Machine-learning estimates, not calculations

4H-SiC, hydrogen–scandium complex (H_i–Sc_Si); ML-predicted DFT-HSE06; binding energy of the complex (energy released on pairing) for Sc_Si⁻¹ + H_i⁺¹ -> (Sc_Si–H_i)⁰ 1.69 eV
zinc-blende GaAs (space group F-43m, No. 216), titanium–calcium complex (Ti_Ga–Ca_Ga); ML-estimated DFT-HSE06; binding energy of the complex (energy released on pairing) for Ca_Ga⁻¹ + Ti_Ga⁺¹ -> (Ca_Ga–Ti_Ga)⁰ 0.4 eV
Si2N2O (space group Cmc21, No. 36), tantalum–phosphorus complex (Ta_Si–P_Si); ML-predicted DFT-HSE06 (remark: shallow levels aren't counted); (+2/+1) charge transition level below the CBM 3.19 eV
tetragonal GeO2, potassium–chromium complex (K_i–Cr_i); ML-DFT-HSE06; binding energy of the complex (energy released on pairing) for neutral defects 0.43 eV
ZnSe (space group F-43m), Y migration by the vacancy mechanism, zinc-blende, on Zn's site, paired with a vacancy of Zn, charge -1; ML-estimated DFT-r2SCAN; migration barrier 1.61 eV
zincite (ZnO), zinc–nickel complex (Zn_i–Ni_i); estimated DFT-HSE06; binding energy of the complex (energy released on pairing) for Ni_i⁰ + Zn_i⁺² -> (Ni_i–Zn_i)⁺² 0.28 eV
bixbyite In2O3, interstitial vanadium atom complexed with beryllium on the indium site; ML-predicted DFT-HSE06; binding energy of the complex (energy released on pairing) for neutral defects 3.14 eV
ZrO2 (space group P42/nmc), Au migration by the interstitial mechanism, tetragonal, charge -1; ML-predicted DFT-r2SCAN; migration barrier 1.31 eV
zircon-type ZrSiO4 (space group I41/amd, No. 141), migration of the Se_O–V_O pair, 2+ charge state; ML-DFT-r2SCAN; migration barrier 2.72 eV
indium gallium zinc oxide InGaZnO4 (space group P2/m, No. 10), defect pair of B incorporated on the Zn sublattice and Zr incorporated on the Ga sublattice, an ordered alloy; ML-estimated DFT-HSE06; binding energy of the complex (energy released on pairing) for B_Zn⁺¹ + Zr_Ga⁺¹ -> (B_Zn–Zr_Ga)⁺² -0.05 eV
2H-MoS2 (space group P63/mmc, No. 194), tantalum–silicon complex (Ta_Mo–Si_S); ML-estimated DFT-HSE06 (remark: shallow levels aren't counted); (0/-1) charge transition level below the CBM 1.07 eV
zinc-blende AlAs (space group F-43m), B on Al's site next to Be on Al's site; ML-predicted DFT-HSE06; binding energy of the complex (energy released on pairing) for neutral defects -0.06 eV
2H-WSe2, magnesium–calcium complex (Mg_W–Ca_W); ML-estimated DFT-HSE06; binding energy of the complex (energy released on pairing) for Ca_W⁰ + Mg_W⁰ -> (Ca_W–Mg_W)⁰ 1.76 eV
wurtzite AlN, tantalum–germanium complex (Ta_Al–Ge_Al); estimated DFT-HSE06; binding energy of the complex (energy released on pairing) for Ge_Al⁺¹ + Ta_Al⁺¹ -> (Ge_Al–Ta_Al)⁺² -0.44 eV
β-Si3N4 (space group P63/m, No. 176), interstitial vanadium diffusion, 1+ charge state; ML-DFT-r2SCAN; migration barrier 0.6 eV
anatase TiO2 (space group I41/amd), interstitial Cl next to interstitial Ti; ML-estimated DFT-HSE06 (remark: shallow levels aren't counted); (+5/+4) charge transition level below the CBM 1.18 eV
zinc-blende GaP (space group F-43m, No. 216), tellurium–selenium complex (Te_P–Se_P); ML-predicted DFT-HSE06; binding energy of the complex (energy released on pairing) for EF at the VBM -0.37 eV
BeO (space group P63mc), Ge migration by the vacancy mechanism, wurtzite, on Be's site, paired with a vacancy of Be, charge -2; estimated DFT-r2SCAN; migration barrier 2.24 eV
A-La2O3, chlorine–molybdenum complex (Cl_i–Mo_La); estimated DFT-HSE06; binding energy of the complex (energy released on pairing) for Mo_La⁺¹ + Cl_i⁺¹ -> (Mo_La–Cl_i)⁺² 0.89 eV
α-Al2O3 (space group R-3c), As on Al's site next to a vacancy of Al; ML-estimated DFT-HSE06; binding energy of the complex (energy released on pairing) for As_Al⁺² + V_Al⁺¹ -> (As_Al–V_Al)⁺³ -0.03 eV
diamond cubic Si (space group Fd-3m), interstitial F next to interstitial Ni; estimated DFT-HSE06; binding energy of the complex (energy released on pairing) for EF at the CBM 0.36 eV
HfZrO4 (space group Pc), As on Zr's site next to a vacancy of Zr, an ordered alloy; ML-predicted DFT-HSE06 (remark: shallow levels aren't counted); (-1/-3) charge transition level above the VBM 1.74 eV
zinc-blende InP (space group F-43m), Al on In's site next to Sn on In's site; ML-DFT-HSE06; binding energy of the complex (energy released on pairing) for EF at midgap -0.02 eV
h-BN (space group P63/mmc, No. 194), oxygen–germanium complex (O_i–Ge_B); surrogate DFT-HSE06 (remark: shallow levels aren't counted); (+1/-1) charge transition level below the CBM 3.85 eV
bixbyite Y2O3, phosphorus–aluminum complex (P_O–Al_Y); surrogate DFT-HSE06 (remark: shallow levels aren't counted); (+5/+3) charge transition level below the CBM 3.77 eV
zinc-blende ZnS (space group F-43m, No. 216), chromium–gallium complex (Cr_i–Ga_Zn); ML-estimated DFT-HSE06 (remark: shallow levels aren't counted); (+2/+1) charge transition level above the VBM 1.6 eV
α-quartz SiO2, arsenic–aluminum complex (As_O–Al_Si); ML-predicted DFT-HSE06 (remark: shallow levels aren't counted); (0/-1) charge transition level above the VBM 4.13 eV
zircon-type HfSiO4, fluorine–germanium complex (F_i–Ge_Si); surrogate DFT-HSE06; binding energy of the complex (energy released on pairing) for Ge_Si⁰ + F_i⁰ -> (Ge_Si–F_i)⁰ 0.21 eV
monoclinic HfO2, vacancy–lutetium complex (V_Hf–Lu_Hf); ML-DFT-HSE06 (remark: shallow levels aren't counted); (0/-1) charge transition level above the VBM 1.1 eV
wurtzite GaN (space group P63mc, No. 186), interstitial vanadium atom complexed with lutetium on the gallium site; ML-DFT-HSE06 (remark: shallow levels aren't counted); (+3/+2) charge transition level above the VBM 1.23 eV
zinc-blende BAs (space group F-43m, No. 216), interstitial oxygen (O_i) diffusion, 2- charge state; ML-predicted DFT-HSE06; migration barrier 2.33 eV
antiferrodistortive SrTiO3, vacancy–gallium complex (V_Sr–Ga_Ti); ML-DFT-HSE06 (remark: shallow levels aren't counted); (0/-1) charge transition level above the VBM 0.64 eV